Approximate values from a learned model for possibly hypothetical materials:

1. hexagonal Ti4GaC2Au (space group P-6m2): ML-r²SCAN (remark: probably metallic, and in good metals electrons carry most of the heat) κ_min 1.27 W/mK
2. Ba4SrIn6 (space group P-6m2): ML-r²SCAN (remark: probably metallic, and in good metals electrons carry most of the heat) κ_min 0.300 W/mK
3. monoclinic MnHC2O3 (space group P2_1/c): ML-r²SCAN κ_min 1.19 W/mK
4. monoclinic Cd3Ba2O3S2 (space group P2_1): ML-r²SCAN κ_min 0.595 W/mK
5. orthorhombic Re3GeIn4 (space group Imm2): ML-r²SCAN (remark: probably metallic, and in good metals electrons carry most of the heat) κ_min 0.670 W/mK
6. rhombohedral Ni4Zn2ScLa3 (space group R3m): ML-r²SCAN (remark: probably metallic, and in good metals electrons carry most of the heat) κ_min 0.524 W/mK
7. monoclinic Ga2SeO6 (space group P2_1): ML-r²SCAN κ_min 1.79 W/mK
8. monoclinic AlZnNi3Pr (space group P2/m): ML-r²SCAN (remark: probably metallic, and in good metals electrons carry most of the heat) κ_min 0.95 W/mK
9. TiZn4Ag3F16 (space group C2/m): ML-r²SCAN (remark: probably metallic, and in good metals electrons carry most of the heat) κ_min 0.762 W/mK
10. triclinic C10H10Au2Na2N2 (space group P-1): ML-r²SCAN+rVV10 κ_min 0.593 W/mK
11. orthorhombic Sc10K2Te11As (space group Cmmm): ML-r²SCAN+rVV10 (remark: probably metallic, and in good metals electrons carry most of the heat) κ_min 0.553 W/mK
12. orthorhombic Cu3Tm2B6 (space group Cmmm): ML-r²SCAN (remark: probably metallic, and in good metals electrons carry most of the heat) κ_min 1.66 W/mK
13. triclinic C10H8F3NbBa (space group P-1): ML-r²SCAN+rVV10 κ_min 0.84 W/mK
14. orthorhombic V5PdY6 (space group Cmmm): ML-r²SCAN (remark: probably metallic, and in good metals electrons carry most of the heat) κ_min 0.630 W/mK
15. orthorhombic Zn2Au3Sc (space group Cmmm): ML-r²SCAN (remark: probably metallic, and in good metals electrons carry most of the heat) κ_min 0.570 W/mK
16. hexagonal GaPdSr (space group P-62m): ML-r²SCAN (remark: probably metallic, and in good metals electrons carry most of the heat) κ_min 0.500 W/mK
17. orthorhombic Sc2Te3Bi3 (space group Pmmm): ML-r²SCAN+rVV10 (remark: probably metallic, and in good metals electrons carry most of the heat) κ_min 0.352 W/mK
18. rhombohedral Al2SnPdSc4 (space group R-3m): ML-r²SCAN (remark: probably metallic, and in good metals electrons carry most of the heat) κ_min 0.765 W/mK
19. orthorhombic MnTiSi2 (space group Pbam): ML-r²SCAN (remark: probably metallic, and in good metals electrons carry most of the heat) κ_min 1.78 W/mK
20. hexagonal Zn3LaBaBO7 (space group P6_3mc): ML-r²SCAN κ_min 1.09 W/mK
21. trigonal Sc2AlSb4Rh (space group P-3m1): ML-r²SCAN (remark: probably metallic, and in good metals electrons carry most of the heat) κ_min 0.608 W/mK
22. Y6NiHf5 (space group Cmmm): ML-r²SCAN (remark: probably metallic, and in good metals electrons carry most of the heat) κ_min 0.492 W/mK
23. monoclinic Sn5Y16La24N10 (space group C2/m): ML-r²SCAN+rVV10 (remark: probably metallic, and in good metals electrons carry most of the heat) κ_min 0.527 W/mK
24. monoclinic Al2CaSr2As4 (space group C2/m): ML-r²SCAN+rVV10 κ_min 0.643 W/mK
25. tetragonal V2Au (space group I4/mmm): ML-r²SCAN+rVV10 (remark: probably metallic, and in good metals electrons carry most of the heat) κ_min 0.820 W/mK
26. tetragonal CaGe3Ga (space group I4mm): ML-r²SCAN (remark: probably metallic, and in good metals electrons carry most of the heat) κ_min 0.564 W/mK
27. Zr3MgCu2 (space group P4mm): ML-r²SCAN (remark: probably metallic, and in good metals electrons carry most of the heat) κ_min 0.799 W/mK
28. orthorhombic Ga4PtY (space group Cmcm): ML-r²SCAN (remark: probably metallic, and in good metals electrons carry most of the heat) κ_min 0.712 W/mK
29. tetragonal Cu3CaSi4 (space group P4/mmm): ML-r²SCAN (remark: probably metallic, and in good metals electrons carry most of the heat) κ_min 1.16 W/mK
30. monoclinic Ir2Ni5 (space group C2/m): ML-r²SCAN (remark: probably metallic, and in good metals electrons carry most of the heat) κ_min 1.18 W/mK
31. monoclinic Cu3ZnSc (space group P2_1/m): ML-r²SCAN (remark: probably metallic, and in good metals electrons carry most of the heat) κ_min 0.89 W/mK
32. NdCr2 (space group P63/mmc): ML-r²SCAN (remark: probably metallic, and in good metals electrons carry most of the heat) κ_min 0.543 W/mK